Surrogate-model predictions (not first-principles results).

Compound; Space group; Functional; λ × ρ_0 [×10⁻¹⁶ Ω m²]
Ti₃MnRh₂; P4/mmm; ML-r2SCAN; 13.2